Surrogate-model predictions

When β-DyH2 (111) on top of cubic FeSi (100) is calculated with ML-r2SCAN+rVV10 (remark: this method failed a lab check: work of separation), the work of separation W_sep is 2.68 J/m².
When bcc Cs (110) on top of rhombohedral SrCN2 (01-12) is calculated with ML-r2SCAN+rVV10 (remark: this method failed a lab check: work of separation), the work of separation W_sep is 0.36 J/m².
We ran ML-r2SCAN+rVV10 on ilmenite-type CaSnO3 (0001) on top of tetragonal SrCu2O2 (100) and found that its work of separation W_sep is 1.27 J/m².
We ran ML-r2SCAN+rVV10 on cubic SrSe (100) on top of rhombohedral Bi2GeTe4 (0001) and found that its work of separation W_sep is 0.3 J/m².
When tetragonal TiAl3 (001) on top of cubic LaSe (100) is calculated with ML-r2SCAN+rVV10, the work of separation W_sep is 1.56 J/m².
When P6/mmm LaGa2(10-12) on I4/mmm SrGa4(112) is calculated with ML-r2SCAN+rVV10, the work of separation W_sep is 1.7 J/m².
When α-CaF2 (111) on top of rhombohedral KErTe2 (0001) is calculated with ML-r2SCAN+rVV10, the work of separation W_sep is 0.22 J/m².
We ran ML-r2SCAN+rVV10 on F-43m BeTe(111)B on P-3m1 CaI2(0001) and found that its work of separation W_sep is 0.12 J/m².
We ran ML-r2SCAN+rVV10 on face-centered cubic Au (100) on top of orthorhombic CuSe2 (101) and found that its work of separation W_sep is 1.27 J/m².
We ran ML-r2SCAN+rVV10 on Pm-3m KTaO3(110) on I-42d CuAlSe2(110) and found that its work of separation W_sep is 1.31 J/m².
When cubic HoTl (111) on top of orthorhombic Fe3C (010) is calculated with ML-r2SCAN+rVV10, the work of separation W_sep is 3.09 J/m².
We ran ML-r2SCAN+rVV10 on P-6m2 WN(0001) on R-3c AlF3(11-20) (remark: this method failed a lab check: work of separation) and found that its work of separation W_sep is 0.9 J/m².
We ran ML-r2SCAN+rVV10 on MAX-phase Ti2GaN (10-10) on top of cubic Ir (100) and found that its work of separation W_sep is 3.66 J/m².
We ran ML-r2SCAN+rVV10 on cubic TmAu (110) on top of tetragonal LaCuOSe (100) (remark: this method failed a lab check: work of separation) and found that its work of separation W_sep is 1.66 J/m².
When orthorhombic Hf3AlN (010) on top of cubic ScAuSn (110) is calculated with ML-r2SCAN+rVV10 (remark: this method failed a lab check: work of separation), the work of separation W_sep is 3.45 J/m².
We ran ML-r2SCAN+rVV10 on rhombohedral AlF3 (01-12) on top of orthorhombic antiperovskite Ba3GeO (010) and found that its work of separation W_sep is 1.05 J/m².
We ran ML-r2SCAN+rVV10 on Cmcm ScGe(111) on Fm-3m Rh(111) and found that its work of separation W_sep is 3.82 J/m².
We ran ML-r2SCAN+rVV10 on rutile-type IrO2 (101) on top of tetragonal NbRu (101) and found that its work of separation W_sep is 4.7 J/m².
We ran ML-r2SCAN+rVV10 on tetragonal Mo5Si3 (110) on top of NaCl-type KI (110) (remark: this method failed a lab check: work of separation) and found that its work of separation W_sep is 0.67 J/m².
We ran ML-r2SCAN+rVV10 on body-centered cubic Nb (110) on top of CsCl-type VTc (110) and found that its work of separation W_sep is 5 J/m².
When Im-3m Cr(110) on P213 CoSi(100) is calculated with ML-r2SCAN+rVV10, the work of separation W_sep is 4.12 J/m².
We ran ML-r2SCAN+rVV10 on rhombohedral Zr3O (0001) on top of trigonal HfS2 (0001) (remark: this method failed a lab check: work of separation) and found that its work of separation W_sep is 2.07 J/m².
When cubic TbHg (110) on top of rhombohedral NiTiO3 (10-11) is calculated with ML-r2SCAN+rVV10 (remark: this method failed a lab check: work of separation), the work of separation W_sep is 2.36 J/m².
When cubic TmAu (110) on top of cubic CoGa (111) is calculated with ML-r2SCAN+rVV10, the work of separation W_sep is 3.33 J/m².